Estimates, from a fitted model

For each compound: ML-estimated heat of formation [eV/atom]; ML-estimated volume per atom [Å³ per atom]
Cl1 Np1 O4 = -2.12, 17.41
Ag1 Br6 Cs2 Pu1 = -1.78, 35.9
Mo3 Th1 = -0.02, 18.97
Cd1 Na2 O7 Si1 U1 = -2.66, 13.74
NpS3 (neptunium trisulfide) = -1.34, 21.9
Cs2USe4 = -1.42, 36.3
Cs1 O3 U1 = -3.16, 17.26
Yb2Th2O7 (Fd-3m) = -3.94, 14.20
O9 Pu2 Ta2 (C2221) = -3.33, 13.06
Ir2 Pb1 Th1 = -0.63, 20.3
Hf2 O6 Th1 (C2/m) = -3.95, 13.03
K4 Np1 O5 = -2.39, 17.87
Be1 F7 Pa1 = -3.83, 14.79
Pu5 Se8 = -1.91, 24.7
O6 Th1 Zr2 = -3.92, 12.94
Hf2U2Ge3H4O18 = -2.46, 13.16
Ge1 Pu3 = -0.56, 23.3
Np1 Pt2 = -0.88, 18.71
Os1 U1 = -0.23, 19.25
As2 Nd1 P1 U1 = -1.20, 22.1
I2 Np2 O19 Sm6 = -3.04, 14.65
Br7 Pu3 = -2.02, 30.2
Ge2 O6 Th1 = -2.71, 13.15
Bi6 O12 U1 = -1.70, 15.91
I4 Np1 (C2/m) = -1.12, 40.2
NpSe2 = -1.59, 23.5
Ga1 Pt10 Th4 = -1.12, 19.12
U2 V1 = -0.05, 18.30
PaI4 (protactinium tetraiodide) = -1.15, 40.0
PuSe2 = -1.62, 23.3
Ag1 N3 Th2 = -1.42, 16.79